Estimates, from a fitted model

# ML-estimated characteristic Debye temperature [K]; ML-estimated shear modulus G [gigapascals]; ML-estimated melting point [kelvins]; ML-estimated highest phonon frequency [cm⁻¹]
cubic PO3 (space group No. 223): 413 24 630 1339
Cs3SiTe3: 114 6.8 930 359
Bi2O: 154 21 810 286
Mg2CaP2: 470 43 1800 321
Na3Zn2IrO6: 381 41 1200 625
hexagonal Nb3ZnSe6 (space group No. 182): 257 39 1600 315
Mo4Re2Te7.2Se0.8: 174 23 1400 305
AuBiRb2: 105 6.5 840 154
CdNbTe2: 181 26 1300 232
FeLi2S2Se2Sn: 248 16 1100 382
Ni7Tm4Si6: 394 71 1900 402
EuB4Ru0.8Ir3.2: 323 100 2000 791
Nb0.11Mo0.89B2: 784 200 2600 873
NbVTa: 274 49 2300 319
NaTe: 170 9 820 191
Gd2Si5Fe3: 437 80 1700 442
NaCd2Se3: 183 13 1100 215
GaAsPt: 246 45 1200 245
Ti2Sr2Sb2SF2: 249 34 1600 410
Ni4IrLaSi2: 342 62 1600 376
YAs2Pd2: 264 36 1500 263
Tc0.2Re0.8: 408 170 3000 151
La5AlAgSb5: 226 31 1700 238
FeLiSb: 261 28 1100 305
FeSCl: 260 19 910 454
HPt: 262 51 1000 739
hexagonal Cd0.94Ba0.06Se (space group No. 186): 179 15 1500 201
NFe6Ge6: 415 77 1200 459
Ge1.5Sn0.5Bi2Te5: 163 19 820 167
LuSiRe2C: 308 90 2400 740
Cr5HB2: 734 170 1900 983
Mo2CoHoO8: 362 38 1500 907